Properties predicted by machine learning for real and hypothetical materials (not calculations):

Q: What does ML-r²SCAN+rVV10 give for Cu2GeF8 (C2/m)?
A: The m_h is 9 m_e.

Task: estimate the ML-r²SCAN+rVV10 result for K2SiTeSeS (C2/m, monoclinic).
Answer: m_h 1.4 m_e

Task: estimate the ML-r²SCAN+rVV10 result for AgAcSeO (R-3m, rhombohedral).
Answer: m_h 1.2 m_e

Q: What does ML-DFT (r2SCAN) give for Bi3O7V (R3m, rhombohedral)?
A: The m_h is 3 m_e.

Task: estimate the ML-r²SCAN+rVV10 result for Sn2ZrBr8 (C2/m, monoclinic).
Answer: m_h 1.3 m_e

Task: estimate the ML-DFT (r2SCAN) result for CrCd4Ag7Si4S16 (P1, triclinic).
Answer: m_h 4 m_e

Task: estimate the ML-r²SCAN+rVV10 result for ZnInKCl6 (P312, trigonal).
Answer: m_h 9 m_e

Q: What does ML-r²SCAN+U give for clinopyroxene MnCaGe2O6?
A: The m_h is 9 m_e.

Q: What does ML-DFT (r2SCAN) give for PtZr3O4F6 (Fm-3m, cubic)?
A: The m_h is 1.6 m_e.

Q: What does ML-DFT (r2SCAN) give for CoPTe (Cm, monoclinic)?
A: The m_h is 0.4 m_e.

Task: estimate the ML-DFT (r2SCAN) result for BaF2·2H2O (P21/c, monoclinic).
Answer: m_h 11 m_e

Q: What does ML-HSE06 with spin-orbit coupling where it matters, averaged at 300 K, over all directions give for HgZn4S5 (R3m)?
A: The average hole effective mass (HSE06) is 0.9 m_e.

Q: What does ML-r²SCAN+rVV10 give for PaSCl3 (Cmcm, orthorhombic)?
A: The m_h is 1.3 m_e.

Q: What does ML-r²SCAN+rVV10 give for ZnLiK2Br5 (Cmc21, orthorhombic)?
A: The m_h is 2.9 m_e.

Q: What does ML-DFT (r2SCAN) give for NaSbSeTe (R3m, rhombohedral)?
A: The m_h is 0.8 m_e.

Q: What does ML-r²SCAN+rVV10 give for Zn2Mg3SiAs2 (P-4m2, tetragonal)?
A: The m_h is 0.4 m_e.

Task: estimate the ML-DFT (r2SCAN) result for RbZrF5 (P1).
Answer: m_h 23 m_e

Task: estimate the ML-r²SCAN+rVV10 result for Pb7H11FO5 (P-1, triclinic).
Answer: m_h 2.2 m_e

Q: What does ML-DFT (r2SCAN) give for Hf2Sr2BaGe2O11 (C2, monoclinic)?
A: The m_h is 2.8 m_e.

Q: What does ML-r²SCAN+rVV10 give for Np3ScK4Se8 (C2, monoclinic)?
A: The m_h is 1.3 m_e.

Q: What does ML-DFT (r2SCAN) give for Be3Y2Na3RbF16 (Pc, monoclinic)?
A: The m_h is 26 m_e.

Task: estimate the ML-DFT (r2SCAN) result for GaBiO3 (P4mm, tetragonal).
Answer: m_h 0.9 m_e

Task: estimate the ML-r²SCAN+rVV10 result for CdCaRb2Cl6 (Ibam, orthorhombic).
Answer: m_h 2.4 m_e

Task: estimate the ML-DFT (r2SCAN) result for C6H9ClINO (P21/c).
Answer: m_h 6 m_e